- TbZn (110) [Pm-3m]/La2Pd2O5 (110) [P42/m] Schottky contact: ML-r2SCAN+rVV10 with HSE06 band edges (remark: this method failed a lab check; 4f levels left out) electron Schottky barrier 0.60 eV
- NdTe (100) [Fm-3m]/BaMg2P2 (10-11) [P-3m1] Schottky contact: ML-r2SCAN+rVV10 with HSE06 band edges (remark: this method failed a lab check; 4f levels left out) electron Schottky barrier 0.19 eV
- MgAg (110) [Pm-3m]/TiO2 (100) [P42/mnm] Schottky contact: ML-r2SCAN+rVV10 with HSE06 band edges (remark: this method failed a lab check) electron Schottky barrier 0.49 eV
- V2AlC (0001) [P63/mmc]/FePSe3 (001) [C2/m] Schottky contact: ML-r2SCAN+rVV10 with HSE06 band edges (remark: this method failed a lab check) electron Schottky barrier 1.09 eV
- TbMg (100) [Pm-3m]/Si2N2O (100) [Cmc21] Schottky contact: ML-r2SCAN+rVV10 with HSE06 band edges (remark: this method failed a lab check; 4f levels left out) electron Schottky barrier 2.92 eV
- CoSi (100) [P213]/Lu2SiO5 (10-1) [C2/c] Schottky contact: ML-r2SCAN+rVV10 with HSE06 band edges (remark: this method failed a lab check) electron Schottky barrier 2.29 eV
- P63/mmc PtSb(10-11) on Pna21 BeSiN2(010): ML-r2SCAN+rVV10 with HSE06 band edges (remark: this method failed a lab check) electron Schottky barrier 3.88 eV
- Fm-3m NiSi2(110) on Fd-3m ZnGa2O4(100): ML-r2SCAN+rVV10 with HSE06 band edges (remark: this method failed a lab check) electron Schottky barrier 0.55 eV